Machine-learning estimates, not calculations

[ML-HSE06] monoclinic HfO2 in P21/c, interstitial Li next to interstitial O: Eb (> 0 is attractive) for neutral defects = 3.19 eV
[estimated HSE06] 3C-SiC in F-43m, #216, defect pair of Ca on the Si site and Zn on the Si site (Ca_Si–Zn_Si): Eb (> 0 is attractive) for neutral defects = 0.76 eV